Estimated by a model fitted to DFT

Calculations on ScAlO3(100) [Pnma] on LiTa3O8(110) [C2/c] with estimated r2SCAN+rVV10 yield a work of separation of 1.74 J/m².
Calculations on P4/mmm FePt(100) on Fm-3m GeTe(111) with estimated r2SCAN+rVV10 (remark: this method failed a lab check: work of separation) yield a work of separation of 2.44 J/m².
With estimated r2SCAN+rVV10, we obtain for Fm-3m LiCl(100) on Pnma CaSnO3(010) a work of separation of 0.71 J/m².
Calculations on Pt(111) [Fm-3m] on Ir2P(100) [Fm-3m] with estimated r2SCAN+rVV10 yield a work of separation of 4.42 J/m².
Calculations on ZrSiSe(001) [P4/nmm] on LiF(100) [Fm-3m] with estimated r2SCAN+rVV10 (remark: this method failed a lab check: work of separation) yield a work of separation of 0.27 J/m².
With estimated r2SCAN+rVV10, we obtain for Im-3m Ta(100) on P42/mnm TiO2(100) (remark: this method failed a lab check: work of separation) a work of separation of 2.49 J/m².
Calculations on Ag2O3(010) [Fdd2] on LiTa3O8(110) [C2/c] with estimated r2SCAN+rVV10 yield a work of separation of 0.78 J/m².
With estimated r2SCAN+rVV10, we obtain for Co(0001) on TaSi2(10−11) (C40 structure) (remark: this method has passed no lab check, and failed one on pairs that react) a work of separation of 3.91 J/m².
Calculations on P6/mmm LaGa2(10-12) on Pnnm CaCl2(100) with estimated r2SCAN+rVV10 (remark: this method failed a lab check: work of separation) yield a work of separation of 0.7 J/m².
Calculations on V2AlC(10-10) [P6_3/mmc] on MgAu(110) [Pm-3m] with estimated r2SCAN+rVV10 yield a work of separation of 1.7 J/m².
With estimated r2SCAN+rVV10, we obtain for ThGe(100) [Fm-3m] on SnF3(100) [Fm-3m] (remark: this method failed a lab check: work of separation) a work of separation of 1.72 J/m².
With estimated r2SCAN+rVV10, we obtain for Bi4Se3(0001) [R-3m] on SnO2(101) [P4_2/mnm] (remark: this method failed a lab check: work of separation) a work of separation of 0.62 J/m².
With estimated r2SCAN+rVV10, we obtain for Ba(110) on Al2O3(100) (β-gallia structure) (remark: this method failed a lab check: a work of adhesion's change between two substrates) a work of separation of 0.48 J/m².
With estimated r2SCAN+rVV10, we obtain for MoSe2(0001) [P6_3/mmc] on InGaSb2(100) [P-4m2] [zincblende (110)] a work of separation of 0.26 J/m².
Calculations on the β-NaFeO2-structured LiGaO2(010)/Au(001) interface with estimated r2SCAN+rVV10 (remark: this method failed a lab check: a work of adhesion's change between two substrates) yield a work of separation of 0.96 J/m².
With estimated r2SCAN+rVV10, we obtain for Fm-3m ScS(100) on Pa-3 MgSe2(110) (remark: this method failed a lab check: work of separation) a work of separation of 1.6 J/m².
Calculations on Pm-3m TbHg(111) on F-43m ZnTe(111)A with estimated r2SCAN+rVV10 (remark: this method failed a lab check: work of separation) yield a work of separation of 1.78 J/m².
With estimated r2SCAN+rVV10, we obtain for Ta2C(01-11) [P-3m1] on MnAs(10-11) [P6_3/mmc] a work of separation of 2.8 J/m².
With estimated r2SCAN+rVV10, we obtain for Fm-3m HoS(100) on Pbcn Mo2C(111) a work of separation of 2.22 J/m².
Calculations on Sn(110) [I4_1/amd] on GaSb(110) [F-43m] with estimated r2SCAN+rVV10 (remark: this method failed a lab check: work of separation) yield a work of separation of 0.95 J/m².
With estimated r2SCAN+rVV10, we obtain for Pm-3m HoMg(100) on P-31c Ti3O(10-10) a work of separation of 2.71 J/m².
Calculations on W(111) [Im-3m] on Li3Sb(111) [Fm-3m] with estimated r2SCAN+rVV10 (remark: this method failed a lab check: work of separation) yield a work of separation of 2.24 J/m².
With estimated r2SCAN+rVV10, we obtain for Ce(001) on Sn-ended Zr2SnC(0001) (211 MAX structure) (remark: this method has passed no lab check, and failed one on pairs that react) a work of separation of 2.92 J/m².
With estimated r2SCAN+rVV10, we obtain for Pm-3m TmIn3(100) on Immm K2PtS2(001) (remark: this method failed a lab check: work of separation) a work of separation of 0.43 J/m².